Estimates for ideal, clean interfaces

[ML-estimated r2SCAN+rVV10] cuprite Cu2O(110) with a tetragonal CuInSe2(110) overlayer: work of interfacial separation = 1.2 J m⁻²